# Properties predicted by machine learning for real and hypothetical materials (not calculations)

ML-DFT (r2SCAN) gives Fe<sub>4</sub>AlIn<sub>5</sub> (P4/mmm) a ħω_p (intraband, unscreened) of 3.30 eV.
ML-r²SCAN+rVV10 predicts that As<sub>10</sub>Te<sub>3</sub> (R-3m) has a ħω_p (intraband, unscreened) of 1.73 eV.